Fm-3m Xe(100) on Pnma Ca2Sn(001)
functional: ML-r2SCAN+rVV10 with HSE06 band edges
VBO (film relative to the substrate): -5.88 eV

P21/c TaON(11-1) on I4/mmm SrO2(001), fit 2
functional: ML-r2SCAN+rVV10 with HSE06 band edges
VBO (film relative to the substrate): -0.18 eV

Amm2 BaTiO3(100) on Pa-3 FeS2(100)
functional: ML-r2SCAN+rVV10 with HSE06 band edges
VBO (film relative to the substrate): -0.17 eV

orthorhombic P2O5 (100) covered by rhombohedral CuAlO2 (01-12)
functional: ML-r2SCAN+rVV10 with HSE06 band edges
VBO (film relative to the substrate): 5.70 eV